# Output of a DFT surrogate for real and hypothetical materials

At the ML-r²SCAN level, amorphous Fe52La48 oxide (remark: a learned potential made the glass) shows a zero-frequency dielectric constant of 20.